Estimates, from a fitted model

For each compound: ML-estimated highest optical phonon frequency [wavenumbers]; ML-estimated atomic volume Ω [Å^3]
Cs0.29K0.71SnBr3: 160 35.4
Ba2HgTeO6: 730 15.00
trigonal SrSnNH (P3m1, No. 156): 1900 18.69
Ce11Ni6Ge4: 220 23.7
K2NaIn0.95Ce0.05F6: 530 15.76
LiRh3O8: 740 10.56
KSr3H12PbN7: 2900 12.32
Rb2Al4S7: 540 25.6
Zr3.63Pt0.37: 210 22.4
BaPrCrO4: 650 14.11
SmP3Ga4O12: 1100 13.11
Sb0.98Cr0.02SBr: 320 26.4
MnGeO2: 640 13.93
YCl2.82Br0.18: 300 30.3
KFe2Br7: 290 30.5
K3HS: 760 27.0